A fitted model's guesses for real and hypothetical materials (not first-principles results)

crystal	functional	ΔG$_{seg}$ (bulk → GB) [eV]
Bi in Pd at 750 K	ML-DFT (r2SCAN)	-0.39
aluminum containing dissolved ruthenium at 400 kelvin	ML-DFT (r2SCAN)	-0.49
Ga in Al at 700 K	ML-DFT (r2SCAN)	-0.24
Hg dissolved in Co (hcp) at 700 K	ML-DFT (r2SCAN)	-0.63
copper containing dissolved nitrogen at 850 kelvin	ML-DFT (r2SCAN)	-0.57
ruthenium containing dissolved thallium at 600 kelvin	ML-DFT (r2SCAN)	-0.96
aluminum containing dissolved calcium at 650 kelvin	ML-DFT (r2SCAN)	-1.08
platinum containing dissolved oxygen at 400 kelvin	ML-DFT (r2SCAN)	-0.59
silver containing dissolved chlorine at 600 kelvin	ML-DFT (r2SCAN)	-0.49
aluminum containing dissolved hafnium at 500 kelvin	ML-DFT (r2SCAN)	-0.34
cobalt containing dissolved carbon at 900 kelvin	ML-DFT (r2SCAN)	-0.64
copper containing dissolved chromium at 900 kelvin	ML-DFT (r2SCAN)	-0.30
silver containing dissolved magnesium at 650 kelvin	ML-DFT (r2SCAN)	-0.13
nickel containing dissolved cadmium at 450 kelvin	ML-DFT (r2SCAN)	-0.74
rhodium containing dissolved lithium at 650 kelvin	ML-DFT (r2SCAN)	-0.27
Zn in hcp Co at 600 K	ML-DFT (r2SCAN)	-0.13